Estimated by a model fitted to DFT

Formula	Theory	Remark	Result
V3B2(110) deposited on LuMg(111)	ML-estimated r²SCAN+rVV10	-	separation work 3.3 J m⁻²
VH2(110) deposited on Ag2SO4(011)	ML-estimated r²SCAN+rVV10	this method failed a lab check: work of separation	separation work 1.6 J m⁻²
Y(0001) on LiYF4(112) (scheelite structure)	ML-estimated r²SCAN+rVV10	this method failed a lab check: a work of adhesion's change between two substrates	ideal work of separation (W_sep) 0.9 J m⁻²
Nb3B2(110) deposited on Hf3Al3C5(0001)	ML-estimated r²SCAN+rVV10	-	separation work 3.6 J m⁻²
ZrTe2(0001) deposited on SnS(100)	ML-estimated r²SCAN+rVV10	this method failed a lab check: work of separation	separation work 0.3 J m⁻²
CoAl(110) deposited on Mo3Ga(110)	ML-estimated r²SCAN+rVV10	-	separation work 4.7 J m⁻²
Ru-ended RuSi(111) (caesium chloride structure)–Ti(0001) interface	ML-estimated r²SCAN+rVV10	this method has passed no lab check, and failed one on pairs that react	ideal work of separation (W_sep) 5.1 J m⁻²
hexagonal MoS2(0001) deposited on YScO3(100)	ML-estimated r²SCAN+rVV10	-	separation work 0.4 J m⁻²
NiSi2(110) deposited on K(100)	ML-estimated r²SCAN+rVV10	-	separation work 1.1 J m⁻²
Tm(0001) deposited on NbAs(103)	ML-estimated r²SCAN+rVV10	-	separation work 3.2 J m⁻²
TiH2(112) deposited on Ag2F(01-11)	ML-estimated r²SCAN+rVV10	-	separation work 2.3 J m⁻²
SnO(001) (litharge structure)–AgMg(110) interface	ML-estimated r²SCAN+rVV10	this method failed a lab check: a work of adhesion's change between two substrates	ideal work of separation (W_sep) 0.5 J m⁻²